Estimates, from a fitted model

For each compound: ML-estimated c lattice parameter [Å]; ML-estimated room-temperature thermal conductivity [W/(m K)]
SrPr2PdO5 (P4/mbm) 6.0 2.23
NaTl3Mo2O8 (P63mc) 9.6 0.96
K6P4Pb3S16 (R3m) 12.4 0.64
EuFe0.1Pt0.9AsO0.85F0.15 (P4/nmm) 10.3 1.88